orthorhombic NaHg$_2$SO$_3$Cl$_3$ (Cmc2$_1$, #36) by ML-r²SCAN+rVV10 (remark: without LO-TO splitting) -> maximum zone-center phonon frequency (no LO-TO splitting) 1220 cm⁻¹
orthorhombic C$_4$H$_4$Br$_2$O$_2$ (Pbca, #61) by ML-HSE06 (remark: without LO-TO splitting) -> maximum zone-center phonon frequency (no LO-TO splitting) 3230 cm⁻¹
tetragonal Ta$_4$InFe$_2$Cu (I-42m, #121) by ML-r²SCAN+U (remark: without LO-TO splitting) -> maximum zone-center phonon frequency (no LO-TO splitting) 270 cm⁻¹
La4Mg3Si2Hg3O16 (P-1) by ML-r²SCAN+U (remark: without LO-TO splitting) -> maximum zone-center phonon frequency (no LO-TO splitting) 912 cm⁻¹
orthorhombic Ga$_8$As$_4$P$_3$N (Pmna, #53) by ML-r2SCAN (remark: without LO-TO splitting) -> maximum zone-center phonon frequency (no LO-TO splitting) 513 cm⁻¹
monoclinic CuLaS$_2$ (P2$_1$/c, #14) by ML-HSEsol (remark: without LO-TO splitting) -> maximum zone-center phonon frequency (no LO-TO splitting) 325 cm⁻¹
Cr₂ZnMnTi₁₀N₉ (#123) by ML-r2SCAN (remark: without LO-TO splitting) -> maximum zone-center phonon frequency (no LO-TO splitting) 652 cm⁻¹
NpGd6O12 (R-3) by ML-r2SCAN (remark: without LO-TO splitting) -> maximum zone-center phonon frequency (no LO-TO splitting) 679 cm⁻¹
tetragonal CuAl$_6$Ca$_3$SbSe$_{14}$ (P4/nbm, #125) by ML-r²SCAN+rVV10 (remark: without LO-TO splitting) -> maximum zone-center phonon frequency (no LO-TO splitting) 437 cm⁻¹
rhombohedral WIn$_6$O$_{12}$ (R-3, #148) by ML-r2SCAN (remark: without LO-TO splitting) -> maximum zone-center phonon frequency (no LO-TO splitting) 823 cm⁻¹
orthorhombic Ni$_2$LaAsC (Cmcm, #63) by ML-r2SCAN (remark: without LO-TO splitting) -> maximum zone-center phonon frequency (no LO-TO splitting) 773 cm⁻¹
tetragonal Ga$_2$Na$_2$Te$_3$Se (I4/m, #87) by ML-r2SCAN (remark: without LO-TO splitting) -> maximum zone-center phonon frequency (no LO-TO splitting) 250 cm⁻¹
tetragonal Sn$_4$CoMg (I4/mcm, #140) by ML-r2SCAN (remark: without LO-TO splitting) -> maximum zone-center phonon frequency (no LO-TO splitting) 247 cm⁻¹
cubic AuCr$_3$N (Pm-3m, #221) by ML-r2SCAN (remark: without LO-TO splitting) -> maximum zone-center phonon frequency (no LO-TO splitting) 585 cm⁻¹
AgMg2InTe4 (I-42m) by ML-r²SCAN+rVV10 (remark: without LO-TO splitting) -> maximum zone-center phonon frequency (no LO-TO splitting) 252 cm⁻¹
monoclinic FeCaTeO$_6$ (C2, #5) by ML-r2SCAN (remark: without LO-TO splitting) -> maximum zone-center phonon frequency (no LO-TO splitting) 706 cm⁻¹
rhombohedral PbFeB$_2$O$_6$ (R-3, #148) by ML-r²SCAN+U (remark: without LO-TO splitting) -> maximum zone-center phonon frequency (no LO-TO splitting) 1214 cm⁻¹
CaSr(CO3)2 (C2/c) by ML-r2SCAN (remark: without LO-TO splitting) -> maximum zone-center phonon frequency (no LO-TO splitting) 1497 cm⁻¹
trigonal V$_3$C$_{10}$ (P3m1, #156) by ML-r2SCAN (remark: without LO-TO splitting) -> maximum zone-center phonon frequency (no LO-TO splitting) 1413 cm⁻¹
Zr11Ti4Pd14PbO45 (C2/m) by ML-r²SCANh (remark: without LO-TO splitting) -> maximum zone-center phonon frequency (no LO-TO splitting) 771 cm⁻¹
monoclinic GdBaLiO$_3$ (Pc, #7) by ML-r2SCAN (remark: without LO-TO splitting) -> maximum zone-center phonon frequency (no LO-TO splitting) 600 cm⁻¹
ScTi2TaO8 (Immm) by ML-PBE0 (remark: without LO-TO splitting) -> maximum zone-center phonon frequency (no LO-TO splitting) 843 cm⁻¹
cubic Co$_{20}$Ti$_3$Si$_6$ (Fm-3m, #225) by ML-r2SCAN (remark: without LO-TO splitting) -> maximum zone-center phonon frequency (no LO-TO splitting) 430 cm⁻¹
monoclinic Ce$_2$LiNa$_3$S$_6$ (C2/m, #12) by ML-r²SCAN+rVV10 (remark: without LO-TO splitting) -> maximum zone-center phonon frequency (no LO-TO splitting) 312 cm⁻¹
Na3AuO2 (C2/m) by ML-r2SCAN (remark: without LO-TO splitting) -> maximum zone-center phonon frequency (no LO-TO splitting) 573 cm⁻¹
cubic Au$_3$Ac$_3$As$_4$ (I-43d, #220) by ML-r2SCAN (remark: without LO-TO splitting) -> maximum zone-center phonon frequency (no LO-TO splitting) 158 cm⁻¹
Sr₃InRhO₆ (R-3c) by ML-r2SCAN (remark: without LO-TO splitting) -> maximum zone-center phonon frequency (no LO-TO splitting) 588 cm⁻¹
triclinic BrTe (P1, #1) by ML-r²SCAN+rVV10 (remark: without LO-TO splitting) -> maximum zone-center phonon frequency (no LO-TO splitting) 190 cm⁻¹
tetragonal Ga$_3$Sc$_3$Lu$_6$C$_2$O$_{22}$ (P4/mmm, #123) by ML-HSE06 (remark: without LO-TO splitting) -> maximum zone-center phonon frequency (no LO-TO splitting) 1528 cm⁻¹
cubic Cu$_4$MgGd (F-43m, #216) by ML-r2SCAN (remark: without LO-TO splitting) -> maximum zone-center phonon frequency (no LO-TO splitting) 260 cm⁻¹
tetragonal Zn$_3$HgGe$_4$As$_8$ (P-4, #81) by ML-r²SCANh (remark: without LO-TO splitting) -> maximum zone-center phonon frequency (no LO-TO splitting) 281 cm⁻¹
Cs2Sn4SeAt8 (I4/m) by ML-HSEsol (remark: without LO-TO splitting) -> maximum zone-center phonon frequency (no LO-TO splitting) 157 cm⁻¹